In<sub>0.25</sub>Al<sub>0.125</sub>Ga<sub>0.625</sub>As/GaAsSb (56.25% Sb) heterostructure, pseudomorphic on AlAs(001) by ML-HSE06 with spin–orbit coupling (remark: this method failed a lab check) => electron barrier from the first layer into the second 0.32 eV
Al0.5625Ga0.4375As0.1875P0.8125/Hg0.5625Zn0.4375S0.8125Te0.1875 on Hg0.3125Mg0.6875S(001) by ML-HSE06 with spin–orbit coupling (remark: this method failed a lab check) => electron barrier from the first layer into the second -0.88 eV
InAs0.875Sb0.125/In0.4375Al0.5625As0.9375Sb0.0625 on InP(001) by ML-HSE06 with spin–orbit coupling (remark: this method failed a lab check) => electron barrier from the first layer into the second 0.73 eV
InAs/In0.1875Al0.3125Ga0.5Sb on InAs(001) by ML-HSE06 with spin–orbit coupling (remark: this method failed a lab check) => electron barrier from the first layer into the second 1.18 eV
InAs/InGaAs (62.5% In) heterostructure, pseudomorphic on AlAs<sub>0.625</sub>Sb<sub>0.375</sub>(001) by ML-HSE06 with spin–orbit coupling (remark: this method failed a lab check) => electron barrier from the first layer into the second 0.10 eV
InGaAs (81.25% In)/In<sub>0.375</sub>Ga<sub>0.625</sub>P<sub>0.375</sub>Sb<sub>0.625</sub> heterostructure, pseudomorphic on InAs<sub>0.6875</sub>P<sub>0.3125</sub>(110) by ML-HSE06 with spin–orbit coupling (remark: this method failed a lab check) => electron barrier from the first layer into the second 0.61 eV
Hg0.6875Zn0.3125Se0.125Te0.875/Hg0.5625Mg0.4375Te on CdTe(110) by ML-HSE06 with spin–orbit coupling (remark: this method failed a lab check) => electron barrier from the first layer into the second 0.63 eV
In0.5Al0.5As/In0.5625Ga0.4375As on InAs(001) by ML-HSE06 with spin–orbit coupling (remark: this method failed a lab check) => electron barrier from the first layer into the second -0.55 eV
In0.1875Al0.1875Ga0.625As/In0.25Al0.6875Ga0.0625As0.9375P0.0625 on GaAs(001) by ML-HSE06 with spin–orbit coupling (remark: this method failed a lab check) => electron barrier from the first layer into the second 0.20 eV
GaAsSb (37.5% Sb)/GaAsSb (43.75% Sb) heterostructure, pseudomorphic on InP(001) by ML-HSE06 with spin–orbit coupling (remark: this method failed a lab check) => electron barrier from the first layer into the second 0.06 eV
AlPSb (37.5% Sb)/CdMgS (12.5% Cd) heterostructure, pseudomorphic on Ge(001) by ML-HSE06 with spin–orbit coupling (remark: this method failed a lab check) => electron barrier from the first layer into the second 0.15 eV
Zn0.9375Mg0.0625S0.6875Te0.3125/Si0.625Ge0.375 on GaAs(110) by ML-HSE06 with spin–orbit coupling (remark: this method failed a lab check) => electron barrier from the first layer into the second -0.23 eV
GaAsP (50% P)/Al<sub>0.125</sub>Ga<sub>0.875</sub>As<sub>0.8125</sub>Sb<sub>0.1875</sub> heterostructure, pseudomorphic on InP(110) by ML-HSE06 with spin–orbit coupling (remark: this method failed a lab check) => electron barrier from the first layer into the second 0.03 eV
In<sub>0.625</sub>Ga<sub>0.375</sub>As<sub>0.5</sub>P<sub>0.5</sub>/Al<sub>0.5</sub>Ga<sub>0.5</sub>As<sub>0.25</sub>Sb<sub>0.75</sub> heterostructure, pseudomorphic on Al<sub>0.5625</sub>Ga<sub>0.4375</sub>P(001) by ML-HSE06 with spin–orbit coupling (remark: this method failed a lab check) => electron barrier from the first layer into the second 0.00 eV
Al0.0625Ga0.9375N/In0.1875Al0.8125N on GaN(10−10) by ML-HSE06 with spin–orbit coupling (remark: this method failed a lab check) => electron barrier from the first layer into the second 0.18 eV
In<sub>0.5</sub>Al<sub>0.5</sub>As<sub>0.9375</sub>P<sub>0.0625</sub>/InAlAs (87.5% In) heterostructure, pseudomorphic on InAs(001) by ML-HSE06 with spin–orbit coupling (remark: this method failed a lab check) => electron barrier from the first layer into the second -0.48 eV
CdMgSe (37.5% Cd)/GaAs<sub>0.125</sub>P<sub>0.0625</sub>Sb<sub>0.8125</sub> heterostructure, pseudomorphic on GaAs(001) by ML-HSE06 with spin–orbit coupling (remark: this method failed a lab check) => electron barrier from the first layer into the second 0.19 eV
Zn0.125Cd0.1875Mg0.6875Te/Cd0.8125Mg0.1875Te on CdTe(001) by ML-HSE06 with spin–orbit coupling (remark: this method failed a lab check) => electron barrier from the first layer into the second -0.53 eV
In0.5Ga0.5P/Zn0.875Mg0.125Se on GaAs(001) by ML-HSE06 with spin–orbit coupling (remark: this method failed a lab check) => electron barrier from the first layer into the second -0.02 eV
InGaAs (12.5% In)/InGaP (50% In) heterostructure, pseudomorphic on GaAs(001) by ML-HSE06 with spin–orbit coupling (remark: this method failed a lab check) => electron barrier from the first layer into the second 0.32 eV
ZnS<sub>0.0625</sub>Se<sub>0.875</sub>Te<sub>0.0625</sub>/ZnSe heterostructure, pseudomorphic on ZnSe(001) by ML-HSE06 with spin–orbit coupling (remark: this method failed a lab check) => electron barrier from the first layer into the second 0.00 eV
Al0.75Ga0.25As0.875P0.125/In0.3125Al0.6875As0.0625P0.9375 on GaAs(001) by ML-HSE06 with spin–orbit coupling (remark: this method failed a lab check) => electron barrier from the first layer into the second -0.20 eV
InSb/In<sub>0.0625</sub>Al<sub>0.5625</sub>Ga<sub>0.375</sub>Sb heterostructure, pseudomorphic on In<sub>0.75</sub>Al<sub>0.25</sub>As(001) by ML-HSE06 with spin–orbit coupling (remark: this method failed a lab check) => electron barrier from the first layer into the second 0.55 eV
Ga<sub>0.84375</sub>Ge<sub>0.15625</sub>/SiGe (31.25% Ge) heterostructure, pseudomorphic on Si<sub>0.25</sub>Ge<sub>0.75</sub>(001) by ML-HSE06 with spin–orbit coupling (remark: this method failed a lab check) => electron barrier from the first layer into the second -0.44 eV